Estimates for ideal, clean interfaces

Compound & Functional & Remark & W_sep [J/m2] \\
\hline
I4/mcm CuAl2(211) on Pm-3m FeRh(110) & estimated r2SCAN+rVV10 & - & 3.5 \\
I-43d Cu15Si4(100) on Pm-3m Ni3Si(100) & estimated r2SCAN+rVV10 & - & 4.3 \\
film of VRh3(100) [Pm-3m] on Ba3SnO(100) [Pm-3m] & estimated r2SCAN+rVV10 & - & 2.5 \\
film of Fe(100) [Im-3m] on ZrSe3(001) [P2_1/m] & estimated r2SCAN+rVV10 & this method failed a lab check: work of separation & 1.7 \\
film of NaLuS2(10-14) [R-3m] on Rb2Se(110) [Fm-3m] & estimated r2SCAN+rVV10 & - & 0.6 \\
Cmmm BiTi8O7(010) on Im-3m Fe(110) & estimated r2SCAN+rVV10 & - & 3.5 \\
film of Mo3Ga(110) [Pm-3n] on CdBr2(0001) [P6_3mc] & estimated r2SCAN+rVV10 & this method failed a lab check: work of separation & 1 \\
film of NbIr(110) [P4/mmm] on Er2O2Se(0001) [P-3m1] & estimated r2SCAN+rVV10 & this method failed a lab check: work of separation & 2.1 \\
P-3m1 MgBr2(0001) on C2/c Y2SiO5(11-1) & estimated r2SCAN+rVV10 & - & 0.3 \\
film of YCu5(0001) [P6/mmm] on SrCl2(111) [Fm-3m] & estimated r2SCAN+rVV10 & this method failed a lab check: work of separation & 0.8 \\
interface between Ga(010) and B-terminated YB2(0001) (aluminium diboride structure) & estimated r2SCAN+rVV10 & this method has passed no lab check, and failed one on pairs that react & 3.2 \\
film of NaErS2(0001) [R-3m] on CdSe(11-20) [P6_3mc] & estimated r2SCAN+rVV10 & - & 0.3 \\